# Machine-learning estimates

Crystal; Symmetry; System; Method; Remark; Result
junction between Zn0.25Cd0.5Mg0.25Se and CdS on CdS0.6875Se0.3125(110); -; -; ML-HSE06 with spin–orbit coupling; this method failed a lab check; CBO (CdS relative to Zn0.25Cd0.5Mg0.25Se) -0.35 eV
face-centered cubic gold; -; Sc as a dilute alloying solute; ML-DFT-r2SCAN; -; heat of solution ΔH_sol from the pure element -2.52 eV
W41B18P41 glass; -; -; ML-DFT-r2SCAN; a learned potential made the glass; mass density 10.71 g cm⁻³
junction between Si1−xGex (x = 0.28125) and In0.5625Al0.4375As0.4375P0.5625 on GaAs(110); -; -; ML-HSE06 with spin–orbit coupling; this method failed a lab check; VBO (Si0.71875Ge0.28125 relative to In0.5625Al0.4375As0.4375P0.5625) 0.39 eV
53SiO2·47BaO glass; -; -; ML-r2SCAN with HSE06's shift; "a learned potential made the glass; this method failed a lab check"; predicted E_g (Tauc) 5.86 eV
ordered Cs0.5Li0.5Se2 (001); P212121; -; ML-DFT-r2SCAN; -; ionization potential (IP) 4.11 eV
BaCo electrode on a-HfO2; -; -; ML-DFT-r2SCAN; a learned potential made the glass; unrelaxed W_sep 2.18 J m⁻²
Li3Mn5Ni5Al5; Pmmn; -; ML-DFT-r2SCAN; -; predicted E_gap 0.00 eV